| formula | theory | remark | unrelaxed work of separation [J/m2] |
|---|---|---|---|
| crystalline Nb3MoN4 on a-ZrO2 | ML-r²SCAN | a learned potential made the glass | 2.33 |
| crystalline Zr3Nb on a-ZrO2 | ML-r²SCAN | a learned potential made the glass | 4.27 |